Machine-learning estimates for materials that may not exist (not simulated directly).

| formula | space group | system | theory | remark | result |
|---|---|---|---|---|---|
| Os3Ir on amorphous Al2O3 | - | - | ML-r2SCAN | a learned potential made the glass | unrelaxed work of separation 1.67 J m⁻² |
| CsNa₃Pa₄O₁₂ | Im3̄ | at 300 K | ML-r2SCAN | - | phonon thermal conductivity of the isotopically pure crystal 2.86 W/m·K |
| (132)-oriented La₂MgNpBeO₈ surface | P1̄ | from the bulk band edges | ML-HSE06 | - | ionization potential 7.07 eV |
| K₄CaGa₂As₄ | I222 | - | ML-HSE06+D3 | - | E_f -0.69 eV per atom |
| MgZrO₃ | Pnma | - | ML-PBE0 | - | ε(0) 34.4 |
| NiGeTe | Pca2₁ | - | ML-HSE06+D3 | - | E_f -0.22 eV per atom |
| C₁₄H₁₆NiN₂O₆ | P2₁/c | - | ML-r2SCAN+rVV10 | - | average electron effective mass 6.8 m₀ |
| melt-quenched amorphous 54SiO₂–24.8La₂O₃–11.7Al₂O₃–9.5Li₂O (mol%) | - | - | ML-r2SCAN | a learned potential made the glass | predicted band gap including tail states 4.40 eV |
| Ti(0001) on top of wurtzite-type BeO(101̄0) | - | - | ML-r2SCAN+rVV10 | this method failed a lab check | ideal work of separation (W_sep) 1.44 J m⁻² |
| cubic SrO(100)/orthorhombic Cs₂S₃(110) stack | - | - | ML-r2SCAN+rVV10 | this method failed a lab check | separation work 0.28 J m⁻² |
| LaRuGe₃ | I4mm | - | ML-r2SCAN | - | ρ(300 K) 27.5 μΩ-cm |
| CsTa₃O₆(SeO₃)₂ | P3̄m1 | Si_Cs | ML-HSE06 | further charges may be stable | (0/1+) charge transition level above the VBM 3.51 eV |